# A fitted model's guesses for real and hypothetical materials (not first-principles results)

Formula  Symmetry  System  Method  Remark  Result
AgSe  P-1, #2  -  ML-r2SCAN+rVV10  -  static dielectric constant 17.6
CuGa5S8  R-3  (10-14) surface, from the bulk band edges  ML-HSE06  -  ionization potential 6.27 eV
Zr5O(1 0 0) surface  C2/c, #15  -  ML-r²SCAN  -  surface energy 1.87 J/m2
Ta2N(10-11) surface  P-3m1, #164  -  ML-GGA-PBEsol  -  surface energy 2.79 J/m2
CaCO3  Pnma  -  ML-HSE06  -  static dielectric constant 8.9
Sm2Zn17  R-3m, #166  neutral Zn vacancy (V(Zn)), Zn-rich limit  ML-r²SCAN  -  formation energy 0.92 eV
a-P15Ge6Te75Se4  -  -  ML-r2SCAN with HSE06's shift  a learned potential made the glass; this method failed a lab check  predicted Tauc gap 0.55 eV
amorphous Si48La31Ta21 oxynitride with 30% N  -  -  ML-r²SCAN  a learned potential made the glass  static dielectric constant 15.2
AgAl5Te8  P-42m  -  ML-HSE06+D3  -  predicted band gap 1.65 eV
SiTaTe4  P2/c, #13  -  ML-r2SCAN+rVV10  -  plasma frequency 2.21 eV
Mg2AgSeSBr  C2, #5  -  ML-r²SCAN  -  shear modulus 11.6 GPa
La(111)/N-ended Ta2N(−12−11) interface  -  -  ML-r2SCAN+rVV10  this method failed a lab check  work of separation 2.83 J/m²
film of tetragonal PrOCl(001) on cubic PbSe(110), coincidence cell 2  -  -  ML-r2SCAN+rVV10 with HSE06 band edges  4f levels left out  valence offset (film less substrate) -3.12 eV
MgCoAs2O7  P2_1/c, #14  -  ML-HSE06  -  electronic permittivity 3.08
cubic TaIr3(100) on an orthorhombic Pd2B(101) substrate  -  -  ML-r2SCAN+rVV10  this method failed a lab check  work of separation 4.32 J/m²
amorphous Sc51Si49 oxynitride with 40% N  -  -  ML-r²SCAN  a learned potential made the glass  formation energy -2.49 eV/atom
CaLaTi2O6  Pc, #7  -  ML-r2SCAN+U  -  shear modulus 85 GPa
Ba3V3C4  P1, #1  -  ML-r²SCAN  -  formation energy -0.20 eV/atom
YGaTeO6  P-31c  -  ML-r2SCAN+U  without LO-TO splitting  highest zone-center phonon 745 cm-1
Fe2CuB  Cmcm  -  ML-r²SCAN  -  shear modulus 98 GPa
amorphous B0.9Zn0.1O1.45 on GaN  -  -  ML-r2SCAN with hybrid band edges  a learned potential made the glass; this method failed a lab check  electron barrier 4.13 eV
α-Tb2S3  -  Hf dopant on a Tb site (Hf(Tb))  ML-r2SCAN with HSE06 band edges  further charges may be stable; 4f levels left out  transition level above valence band (0/-1) 1.74 eV
LaGa0.25In0.75O3/BaTiO3 heterojunction (substrate: BiScO3(001))  -  -  an ML model of a dielectric-dependent hybrid + spin-orbit coupling  this method failed a lab check  electron barrier from the first layer into the second -1.71 eV
Zr10CoSb5  I422  -  ML-r²SCAN  -  shear modulus 61 GPa
GaAs/In0.5Al0.5As on In0.375Ga0.625As(001)  -  -  ML-HSE06 + spin-orbit coupling  this method failed a lab check  hole barrier from the first layer into the second 0.36 eV
BaYLiTe3  Cmcm, #63  Y-on-Ba antisite defect (Y(Ba)), in the growth regime where the defect forms most readily  ML-r2SCAN+rVV10 with HSE06 band edges  further charges may be stable  formation energy with Fermi level in mid gap 0.22 eV
CsBa4PH2SO5  P-1, #2  -  ML-r²SCAN  -  hole mass 6.1 m_e
CoCdVO4  Cmcm, #63  -  ML-r²SCAN  -  electronic permittivity by r2SCAN 5.23
Pd6Cu5Bi  P4/mmm, #123  -  ML-r²SCAN  -  plasma frequency 4.61 eV
TaOsC  P3m1, #156  pair of Ta_Os and Os_Ta antisite defects, charge: 0  ML-r²SCAN  -  energy to exchange two nearby atoms 0.52 eV
HfN(100)/single-layer WSSe (S side down) junction  -  -  ML-r2SCAN+rVV10 with HSE06 band edges  this method failed a lab check  electron barrier 0.37 eV
Zn2Sn2As3P  C2, #5  P vacancy (V(P))  ML-HSE06  further charges may be stable  transition level above valence band (+1/0) 0.42 eV